Estimates for ideal, clean interfaces

* Fm-3m NdSe(100) on I-4 Ni3P(110): ML-predicted r²SCAN+rVV10 work of separation W$_{sep}$ 2.05 J m-2